Estimates for ideal, clean interfaces

compound, functional, remark, work of separation [J/m²]
Pm-3m ScPt(110) on Fd-3m LiGa(110), estimated r²SCAN+rVV10, -, 1.8
P4/nmm PaAs2(001) on Pm-3m CsHgF3(100), estimated r²SCAN+rVV10, this method failed a lab check: work of separation, 2.7
tetragonal CoPt(100)/monoclinic Ga2Se3(010), estimated r²SCAN+rVV10, this method failed a lab check: work of separation, 1.8